In0.75Ga0.25As0.4375P0.5625/AlAs0.5625Sb0.4375 on InP(001) | ML-HSE06+SOC | estimated first layer's gap 0.99 eV